Estimates from a network trained on simulations for materials that may not exist (not calculations)

With ML-r²SCAN, we obtain for amorphous Zr<sub>56</sub>La<sub>31</sub>Ir<sub>13</sub> (remark: a learned potential made the glass) a formation energy relative to the pure elements of -0.15 eV per atom.